Formula & Method & Remark & Electron injection barrier [eV] \\
\hline
Pm-3m TiRu(110) on Fm-3m MnS(100) & ML-r2SCAN+rVV10 with HSE06 band edges & this method failed a lab check & 1.04 \\
Fe (100)/cubic C (110) & ML-r2SCAN+rVV10 with HSE06 band edges & this method failed a lab check & 4.30 \\
LaPt2 (100)/CaZrO3 (100) & ML-r2SCAN+rVV10 with HSE06 band edges & this method failed a lab check & 1.40 \\
TiAlN2 (001) [rock salt (100)]/PdP2O6 (010), fit 2 & ML-r2SCAN+rVV10 with HSE06 band edges & this method failed a lab check & 1.99 \\
Pm-3m YZn(100) on I-42m Cu2CdGeTe4(001) & ML-r2SCAN+rVV10 with HSE06 band edges & this method failed a lab check & 0.32 \\
IrO2 (101)/MgAl2O4 (110), fit 2 & ML-r2SCAN+rVV10 with HSE06 band edges & this method failed a lab check & 4.39 \\
Pd (111)/Ag2ZnSiS4 (010) & ML-r2SCAN+rVV10 with HSE06 band edges & this method failed a lab check & 1.51 \\
Cu (111)/RbCaF3 (100) & ML-r2SCAN+rVV10 with HSE06 band edges & this method failed a lab check & 3.73 \\
I4/mcm FeSn2(100) on Fm-3m MgO(100) & ML-r2SCAN+rVV10 with HSE06 band edges & this method failed a lab check & 3.50 \\
InTe (100)/Sc2Te3 (001) & ML-r2SCAN+rVV10 with HSE06 band edges & this method failed a lab check & 0.32 \\
Cu (111)/Al2Ge2O7 (110) & ML-r2SCAN+rVV10 with HSE06 band edges & this method failed a lab check & 1.65 \\
Co2MnSi (110)/K2Pt (110) & ML-r2SCAN+rVV10 with HSE06 band edges & this method failed a lab check & 0.15 \\
Au (110)/Mg2NF (001), fit 2 & ML-r2SCAN+rVV10 with HSE06 band edges & this method failed a lab check & 2.16 \\
YMg (110)/MgAl2O4 (100) & ML-r2SCAN+rVV10 with HSE06 band edges & this method failed a lab check & 2.29 \\
In (110)/BaMnO3 (010) [Pnma] & ML-r2SCAN+rVV10 with HSE06 band edges & this method failed a lab check & 0.50 \\
TiSe2 (0001)/In4Sn3O12 (001) & ML-r2SCAN+rVV10 with HSE06 band edges & this method failed a lab check & 0.42 \\
β-Co (100)/LiBr (100) & ML-r2SCAN+rVV10 with HSE06 band edges & this method failed a lab check & 2.63 \\
Ag (100)/Xe (111) & ML-r2SCAN+rVV10 with HSE06 band edges & this method failed a lab check & 2.67 \\
Re (0001)/InGaAs2 (100) [zincblende (110)] & ML-r2SCAN+rVV10 with HSE06 band edges & this method failed a lab check & -0.24 \\
Ti2AlC (0001)/AlAs (110) & ML-r2SCAN+rVV10 with HSE06 band edges & this method failed a lab check & 0.59 \\
NbTe4 (100)/Cu2GeSe3 (010) & ML-r2SCAN+rVV10 with HSE06 band edges & this method failed a lab check & 0.13 \\
Fm-3m Ag(111) on F-43m ScPdSb(100) & ML-r2SCAN+rVV10 with HSE06 band edges & this method failed a lab check & 0.43 \\
HfB2 (11-20)/ZnGa2O4 (100), fit 2 & ML-r2SCAN+rVV10 with HSE06 band edges & this method failed a lab check & 0.69 \\
MnGa (101)/Si2N2O (110), fit 2 & ML-r2SCAN+rVV10 with HSE06 band edges & this method failed a lab check & 4.02 \\